ML-r²SCAN+rVV10 with HSE06 band edges gives the Ba$_{2}$OTe(001) [P4/nmm]/titanium dioxide (100) [P4$_{2}$/mnm] interface a valence band offset E$_{v}$(Ba$_{2}$OTe) − E$_{v}$(TiO$_{2}$) of 2.80 eV.